Properties predicted by machine learning for possibly hypothetical materials (not simulated directly)

ZnYRhO4 [No. 15] was studied in ML-r2SCAN, where its enthalpy of formation equals -2.15 eV/atom.

potassium hexafluoronickelate(III) [No. 87] was studied in ML-r2SCAN+U, where its enthalpy of formation equals -2.66 eV/atom.